Output of a DFT surrogate for materials that may not exist (not first-principles results)

| Formula | Symmetry | Method | Direct optical absorption onset E_onset at 10 μm⁻¹ [eV] |
|---|---|---|---|
| SrCaMgCl6 | P-31c | ML-r²SCAN+rVV10 shifted to the HSE06 gap | 7.43 |
| rhombohedral Sr3Sb2Te2Se4 | No. 166 | ML-r²SCAN+rVV10 shifted to the HSE06 gap | 2.03 |
| monoclinic SiF4 | No. 14 | ML-r²SCAN shifted to the HSE06 gap | 10.62 |
| NaCaYCdF8 | I-4m2 | ML-r²SCAN shifted to the HSE06 gap | 8.59 |
| RbNaUBr6 | P-31c | ML-r²SCAN+U shifted to the HSE06 gap | 4.64 |
| hexagonal BaSnTeO6 | No. 188 | ML-r²SCAN shifted to the HSE06 gap | 5.66 |
| triclinic PdGa2O5 | No. 2 | ML-r²SCAN shifted to the HSE06 gap | 3.34 |
| orthorhombic GaTiO(AsO4) | No. 62 | ML-r²SCAN shifted to the HSE06 gap | 4.65 |
| orthorhombic NbC2H6SBr5 | No. 36 | ML-r²SCAN+rVV10 shifted to the HSE06 gap | 2.81 |
| trigonal Na3ScF6 | No. 163 | ML-r²SCAN+rVV10 shifted to the HSE06 gap | 9.74 |
| trigonal Cs2LiAlF6 | No. 164 | ML-r²SCAN shifted to the HSE06 gap + spin-orbit coupling | 9.84 |
| SrZnGe2S2O12 | C2/c | ML-r²SCAN shifted to the HSE06 gap | 7.22 |
| hexagonal CsRb2Fe2H9 | No. 194 | ML-r²SCAN shifted to the HSE06 gap | 3.00 |
| orthorhombic Rb2AgCl3 | No. 63 | ML-r²SCAN+rVV10 shifted to the HSE06 gap | 5.52 |
| monoclinic Bi4As8O17 | No. 7 | ML-r²SCAN shifted to the HSE06 gap | 4.27 |
| monoclinic C28H26N2O4Hf | No. 5 | ML-r²SCAN+rVV10 shifted to the HSE06 gap | 3.81 |